At the ML-r2SCAN level, BaPd2Zn in R-3m shows a bulk modulus of 58 GPa. According to ML-r2SCAN+rVV10 with HSE06 band edges, Pm-3m VRh3(110) on top of R-3m TlErS2(0001), fit 2 (remark: this method failed a lab check; 4f levels left out) has a p-type Schottky barrier height of 0.92 eV. At the ML-r2SCAN level, Cs2Ni3S4 in Fmmm shows an upper limit of the phonon spectrum of 374 cm-1. According to ML-r2SCAN+rVV10, Al7LiSe4Te7 in P2 has a cohesive energy per atom with spin-orbit coupling (SOC) of 3.57 eV per atom.